Approximate values from a learned model:

* amorphous Ge42Al41Y17 oxynitride with 20% N: ML-r2SCAN meta-GGA (remark: a learned potential made the glass) formation energy per atom -2.43 eV/atom
* PdSiS [Pca2_1]: ML-r2SCAN meta-GGA r2SCAN high-frequency relative permittivity 19.2
* amorphous Si62Ge21Zn17 oxide: ML-r²SCAN+rVV10 (remark: a learned potential made the glass) formation energy per atom -2.51 eV/atom
* Au2Hf2O5 [C2/m]: ML-r2SCAN meta-GGA bulk elastic modulus 132 GPa
* SrZnCu2P2 [Pmmn]: ML-r2SCAN meta-GGA E_form -0.60 eV/atom
* amorphous SiO2/HfO2 with an oxide layer of 75% Th and 25% Ti: ML-r2SCAN meta-GGA (remark: a learned potential made the glass; this method failed a lab check; the HfO2 is largely crystalline) Vth change -0.299 V
* amorphous Si0.7Er0.3O1.85/MoTe2 monolayer interface: ML-r²SCAN with hybrid band edges (remark: a learned potential made the glass; this method failed a lab check; 4f levels left out) CBO (insulator minus the semiconductor) 2.14 eV
* B-ended ScB2(0001) (aluminium diboride structure)/Mo(110) interface: ML-r²SCAN+rVV10 (remark: this method failed a lab check) reversible work per unit area to separate the interface into two free surfaces 6.37 J m⁻²